KAuInBr [P-3m1] by ML-r2SCAN meta-GGA → volumetric mass density 5.7 g/cm³
Zn$_{4}$PtF$_{12}$ [P2$_{1}$2$_{1}$2, No. 18] by ML-r2SCAN meta-GGA → total magnetic moment per atom 0.00 μB/atom